# Estimates from a network trained on simulations (not calculations)

When Mn₆Ca₂O₁₁ (No. 122) is calculated with ML-r²SCAN+U, the enthalpy of formation is -2.31 eV per atom.

We ran ML-r2SCAN meta-GGA on VTa₇N₈O₈ (No. 14) and found that its r2SCAN-BTE orientationally averaged lattice thermal conductivity at room temperature in the isotopically pure limit is 7.3 W/(m·K).

We ran ML-r²SCAN+rVV10 on a Sn (100) contact to ZrS₂ monolayer and found that its unrelaxed W_sep is 0.47 J m-2.

When potassium molybdate (No. 12) is calculated with ML-HSE06 hybrid DFT, the enthalpy of formation is -2.11 eV per atom.

We ran ML-r2SCAN meta-GGA on the (001) surface of Na2CaGeO4 (I-42m) and found that its IP is 4.42 eV.

When the (01-12) surface of PbZn2SnO6 (R3) is calculated with ML-r2SCAN meta-GGA, the γ_surf is 1.21 J m-2.

When NiAl(110) on LiTaO3(11−20) (lithium niobate structure) is calculated with ML-r²SCAN+rVV10 with HSE06 band edges, the electron barrier height is 1.14 eV.

We ran an ML model of the study of a defect (r²SCAN, against HSE06's band edges) on interstitial H in Ta2SiO7 (C2/c) (remark: further charges may be stable) and found that its E_f(defect) at E_F = (E_V + E_C)/2 for the most favorable chemical potentials is -0.23 eV.

We ran ML-r2SCAN meta-GGA on AgGaSnS4 (I-4) and found that its high-frequency dielectric constant is 5.94.

When a tetragonal ZrAl₃ (001)/rhombohedral BaSiF₆ (11-20) Schottky contact is calculated with ML-r²SCAN+rVV10 with HSE06 band edges (remark: this method failed a lab check), the electron barrier height is 3.11 eV.

We ran ML-r2SCAN meta-GGA on SrGeV2 (Pnma) and found that its K_0 is 55 GPa.

We ran ML-DFT (PBEsol) on a Sn₂In₃Nb₅Zr₂(10-10) slab (No. 191) and found that its work function is 4.29 eV.

When W₁₅Mo₁₆TcTa₂ (No. 156) is calculated with ML-DFT (PBEsol), the enthalpy of formation is -0.01 eV per atom.

When Al₂Na₂Sb₂Te₄S₃ (No. 12) is calculated with ML-r2SCAN meta-GGA, the enthalpy of formation is -0.76 eV per atom.

We ran ML-r2SCAN meta-GGA on HfAgRbTe₃ (No. 11) and found that its K_0 is 23.5 GPa.

We ran ML-r²SCAN and HSE06 on CsSnF3 (Pnma) and found that its low-frequency dielectric constant is 8.8.

We ran ML-r²SCAN+rVV10 on a cubic Ni₃Ge (100)/fcc Au (100) stack (remark: this method failed a lab check) and found that its work of separation is 3.64 J m-2.

When amorphous Ga₂₆Ge₃₈Te₃₆ (at.%) is calculated with ML-r²SCAN with HSE06's shift (remark: a learned potential made the glass; this method failed a lab check), the estimated E_Tauc is 0.66 eV.

We ran ML-HSE06 hybrid DFT on La on Ra's site in RaSrZn2O2Se2 (P3m1) (remark: further charges may be stable) and found that its trap level E_t − E_v (+/0) is 3.03 eV.

When a Ni₉LaSi₂(210) slab (No. 141) is calculated with ML-RPBE, the RPBE ΔE_ads(*H) is -0.73 eV.

When a dilute S solute in gold is calculated with ML-r2SCAN meta-GGA, the E_sol relative to the pure solute element is 1.44 eV.

We ran ML-r²SCAN+rVV10 on a dilute Sc solute in gallium (No. 166) and found that its E_sol relative to the pure solute element is -0.97 eV.

When NaSi₂P₃ (No. 15) is calculated with ML-r2SCAN meta-GGA, the K_0 is 51.0 GPa.

We ran ML-r2SCAN meta-GGA on a Ta₂SbS₁₀(021) slab (No. 18) and found that its IP is 5.34 eV.